CsNaThBr₆ (space group P3̄1c) was studied in ML-HSE06, where its predicted band gap equals 5.68 eV. Hf5O2N5 (space group Ama2) was studied in ML-HSE06, where its predicted band gap equals 0.00 eV. Ba₁₄Sr₇NiGe₁₄Bi₃₀ (space group Cmcm) was studied in ML-HSE06, where its predicted band gap equals 0.00 eV. Within ML-HSE06, CaNd₂Mo₄S₁₆ (space group C2/c) (remark: 4f levels left out) is found to have a predicted band gap of 2.18 eV. Within ML-HSE06, FeAg₂Br₄ (space group I4̄2d) is found to have a predicted band gap of 2.94 eV. ThCr2Si2-type HoIr₂Si₂ was studied in ML-HSE06 (remark: 4f levels left out), where its predicted band gap equals 0.00 eV. Within ML-HSE06, LiAg₂AcF₈ (space group I422) is found to have a predicted band gap of 3.12 eV. Na₃IrH₆ (space group P4/nmm) was studied in ML-HSE06, where its predicted band gap equals 4.45 eV. La₆Ga₃Co₃Mo₂O₂₁ (space group P1) was studied in ML-HSE06, where its predicted band gap equals 1.82 eV. CuGa(SeO4)2F·14H2O (space group P-1) was studied in ML-HSE06, where its predicted band gap equals 4.66 eV. Within ML-HSE06, KYO₂ (space group R3̄m) is found to have a predicted band gap of 5.62 eV. C₂₀H₂₈HgNa₂O₂₆ (space group C2/m) was studied in ML-HSE06, where its predicted band gap equals 3.42 eV. Within ML-DD-RSH-CAM with spin-orbit coupling, RbCOCl₃ (space group P2₁/c) is found to have a predicted band gap of 8.99 eV. Within ML-HSE06, CsPd₂S₃ (space group R3̄m) is found to have a predicted band gap of 1.82 eV. Within ML-HSE06, AlGa₇Se₁₀S₁₀ (space group P1̄) is found to have a predicted band gap of 2.12 eV. Cs₃Au₂NpSe₆ (space group C2/m) was studied in ML-HSE06, where its predicted band gap equals 0.19 eV. Zr₃Fe₂O (space group P4₁32) was studied in ML-HSE06, where its predicted band gap equals 0.00 eV. Within ML-HSE06, sodium monouranate (Na₂UO₄) (space group R3̄) is found to have a predicted band gap of 4.09 eV. Nb₁₂Sn₃Sb (space group Immm) was studied in ML-HSE06, where its predicted band gap equals 0.00 eV. Within ML-HSE06, C₆H₈CoN₈O₄ (space group Pnnm) is found to have a predicted band gap of 3.92 eV. Within ML-HSE06, PdFeRh₂O₅ (space group P6̄m2) is found to have a predicted band gap of 0.08 eV. Within ML-HSE06, SnYb(CN₂)Cl₂ (space group Cm) is found to have a predicted band gap of 2.17 eV. Sc₄Se₅S (space group Cmcm) was studied in ML-HSE06, where its predicted band gap equals 0.81 eV. SrCo(SeO₄)₂ (space group R3̄) was studied in ML-HSE06, where its predicted band gap equals 4.25 eV.